Machine-learning estimates, not calculations

With ML-predicted r2SCAN, we obtain for vacancy-assisted diffusion of substitutional F on P sites in GaP (q = +3) a migration barrier of 2.44 eV.

Calculations on an As–Te defect pair (As(Si)–Te(O)) in alpha-quartz SiO₂ (P3₂21) with ML-HSE06 yield a pairing energy (energy released on pairing) for EF = Ev + Eg/2 of 1.39 eV.

Calculations on Ta hopping between interstitial positions in TiO₂ (P4₂/mnm) (rutile, q = +5) with ML-r2SCAN yield a migration barrier of 1.34 eV.

Calculations on Sb on Si's site next to interstitial Cu in diamond cubic Si (Fd-3m) with surrogate HSE06 yield a pairing energy (energy released on pairing) for neutral pair from neutral constituents of 0.25 eV.